Estimates, from a fitted model

compound | ML-estimated melting point [K]
Gd<sub>3</sub>Pt<sub>5</sub> (Ibam) | 2100
AgLaSe<sub>2</sub> | 1500
RbBeCl<sub>3</sub> | 630
Cs<sub>2</sub>SBr<sub>6</sub> | 810
B<sub>4</sub>Pd | 1800
Sc<sub>26</sub>Pd<sub>8</sub>In<sub>9</sub> | 1400
Mn<sub>2</sub>Cr<sub>2</sub>Fe<sub>5</sub>O<sub>12</sub> | 1800
DyCuO | 1900
Be<sub>2</sub>HgIr<sub>2</sub>Rh<sub>2</sub> | 1700
BaBi | 1400
Cs<sub>3</sub>SiHg<sub>6</sub>Br<sub>19</sub> | 580
chlorine monoxide | 160
Pr<sub>26</sub>Ni<sub>8</sub>In<sub>9</sub> | 1000
LiZrTe<sub>2</sub> | 1500
Cs<sub>2</sub>IrBr<sub>6</sub> (Fm-3m) | 780
Sn<sub>2</sub>Si | 750
Fe3.81Pt0.19 | 1700
Ca<sub>2</sub>Mg<sub>9</sub>Nb<sub>8</sub>O<sub>31</sub> | 1800
K<sub>3</sub>EuBr<sub>6</sub> | 910
CaPbC<sub>3</sub>I<sub>2</sub>O<sub>5</sub> | 900
Li<sub>4</sub>Nb | 620
CrPdSn | 1300
Sr<sub>0.55</sub>Zn<sub>0.45</sub>F<sub>2</sub> | 1200
K3LaCl6 | 940
Y<sub>2</sub>C<sub>2</sub>O<sub>5</sub> | 1500
MgCo5 (P6/mmm) | 1500
Rb<sub>0.44</sub>Cs<sub>0.56</sub>Cl | 890
Rb<sub>1.61</sub>Cs<sub>0.39</sub>TeBr<sub>6</sub> | 940
Cs<sub>1.02</sub>Rb<sub>0.98</sub> | 320
copper(II) iodide | 650
SrAl | 1100
LaRu | 1500